To the reader: each result here is what a machine-learned model estimates the named functional would give, not a calculation or measurement. Some random noise has been added.

The segregation energy (final minus initial energy as the dopant leaves the semiconductor interior for the best interface site) obtained with ML-estimated r2SCAN for an extra Zn atom between lattice sites at the Si(100) face beneath a layer of Ti3Sb (remark: an idealized interface) is -1.3 eV.
Question: For the Co interstitial located at the Si(110)/Na boundary (remark: an idealized interface), what is the dopant segregation energy (best interface site relative to the semiconductor interior, negative if the interface is preferred) in ML-estimated r2SCAN? Answer: about -1.8 eV.
Going by ML-estimated r2SCAN, the best-site segregation energy (interface minus semiconductor interior) for substitutional Be at the interface that Si(100) forms with VRh (relaxed from COD 1523175) (remark: an idealized interface) should be -2.0 eV.
System: the Ga-on-Ge substitution at the NiB/Ge(110) interface (remark: an idealized interface); functional: ML-estimated r2SCAN; interface segregation energy: about -0.2 eV.
For a single Zn atom replacing Si at an interface site in the V2B3 (relaxed from COD 1510956)/Si(100) stack (remark: an idealized interface), the bulk-to-interface segregation energy expected from ML-estimated r2SCAN is -2.11 eV.
For an extra Fe atom between lattice sites placed at the W5Si3-on-Si(111) interface (remark: an idealized interface), the interface segregation energy (lowest-energy interface site minus semiconductor bulk site) at the ML-estimated r2SCAN level of theory is -2.4 eV.
ML-estimated r2SCAN puts the interfacial segregation energy (energy at the preferred interface site, taking the semiconductor interior as zero) for the Hf interstitial located at the Si(110)/TaGe2 (CrSi2 type) boundary (remark: an idealized interface) at about -3.3 eV.
For interstitial W at the Sn (white tin)/Si(111) interface (remark: an idealized interface), ML-estimated r2SCAN gives the interfacial segregation energy as -1.56 eV.
Modelling the Bi_Si substitutional defect at the interface of RhGa (relaxed from COD 1540930) on SiGe(110) (remark: an idealized interface) with ML-estimated r2SCAN, one finds that the best-site segregation energy is about -1.03 eV.
Based on ML-estimated r2SCAN, the segregation energy (minimum dopant energy over interface sites minus its energy within the semiconductor) for an interstitial Fe atom at the plane of contact between VGe2 and Ge(110) (remark: an idealized interface) is estimated at -2.5 eV.
The segregation energy (dopant energy at the best interface site minus that inside the semiconductor) that ML-estimated r2SCAN assigns to an extra Al atom between lattice sites at an interface site in the PtSn (relaxed from COD 1539840)/Si(110) stack (remark: an idealized interface) is -2.6 eV.
With the ML-estimated r2SCAN functional, the segregation energy (final minus initial energy as the dopant leaves the semiconductor interior for the best interface site) for one Sb atom in place of a host Si atom where Nb meets Si(100) (remark: an idealized interface) works out to about -0.94 eV.
For an interface between ScAs (rock salt) and Si(100) containing substitutional S on the Si site (remark: an idealized interface), we find the ML-estimated r2SCAN segregation energy (dopant energy at the best interface site minus that inside the semiconductor) to be -1.9 eV.
This section concerns an interface between ScGa2 and Si(100) containing the Be_Si substitutional defect (remark: an idealized interface), whose segregation energy per dopant atom in ML-estimated r2SCAN is -2.6 eV.
System: a substitutional Ga atom at the junction of Cr and SiGe(100) (remark: an idealized interface); functional: ML-estimated r2SCAN; segregation energy (dopant energy at the best interface site minus that inside the semiconductor): -0.9 eV.
